# ML estimates (not simulated directly)

When a film of TaIr3 (100) on AlInAs2 (100) [zincblende (110)] is calculated with ML-r2SCAN+rVV10 with HSE06 band edges (remark: this method failed a lab check), the φBn is 0.51 eV.
We ran ML-r2SCAN+rVV10 with HSE06 band edges on a film of YAg (110) on magnesium niobate (010) (remark: this method failed a lab check) and found that its φBn is 0.70 eV.
When a film of MgAu (110) on cubic cadmium sulfide (110) is calculated with ML-r2SCAN+rVV10 with HSE06 band edges (remark: this method failed a lab check), the φBn is 0.13 eV.
When a film of tantalum diboride (10-11) on beryllium oxide (10-10) is calculated with ML-r2SCAN+rVV10 with HSE06 band edges (remark: this method failed a lab check), the φBn is 4.87 eV.
When a film of NiMnSb (110) on magnesium silicon arsenide (001) is calculated with ML-r2SCAN+rVV10 with HSE06 band edges (remark: this method failed a lab check), the φBn is 1.00 eV.
We ran ML-r2SCAN+rVV10 with HSE06 band edges on a film of platinum silicide (101) on silver iodide (100), fit 2 (remark: this method failed a lab check) and found that its φBn is 1.41 eV.
When C2/m CuAl(001) on I4/mmm Ba2SnO4(001) is calculated with ML-r2SCAN+rVV10 with HSE06 band edges (remark: this method failed a lab check), the φBn is 0.65 eV.
When a film of platinum digermanide (110) on cubic copper(I) iodide (110) is calculated with ML-r2SCAN+rVV10 with HSE06 band edges (remark: this method failed a lab check), the φBn is 1.89 eV.
When a film of Y2BiO2 (001) on gadolinium niobate (010) is calculated with ML-r2SCAN+rVV10 with HSE06 band edges (remark: this method failed a lab check; 4f levels left out), the φBn is 0.63 eV.
When a film of indium bismuthide (001) on Ba2HfS4 (001) is calculated with ML-r2SCAN+rVV10 with HSE06 band edges (remark: this method failed a lab check), the φBn is 0.39 eV.
We ran ML-r2SCAN+rVV10 with HSE06 band edges on a film of platinum (111) on aluminum antimonide (110) (remark: this method failed a lab check) and found that its φBn is 0.87 eV.
We ran ML-r2SCAN+rVV10 with HSE06 band edges on a film of Ir3Ge7 (110) on strontium cyanamide (01-12) (remark: this method failed a lab check) and found that its φBn is 2.12 eV.
When a film of diyttrium carbide (0001) on rhombohedral germanium telluride (11-20) is calculated with ML-r2SCAN+rVV10 with HSE06 band edges (remark: this method failed a lab check), the φBn is 0.32 eV.
When a film of thulium (0001) on calcium metaniobate (010), fit 2 is calculated with ML-r2SCAN+rVV10 with HSE06 band edges (remark: this method failed a lab check; 4f levels left out), the φBn is 0.73 eV.
When Pnma TiB(001) on Fd-3m ZnGa2O4(100), fit 2 is calculated with ML-r2SCAN+rVV10 with HSE06 band edges (remark: this method failed a lab check), the φBn is 0.38 eV.
When I4/mmm VNi3(101) on Pnma LaYO3(100) is calculated with ML-r2SCAN+rVV10 with HSE06 band edges (remark: this method failed a lab check), the φBn is 2.17 eV.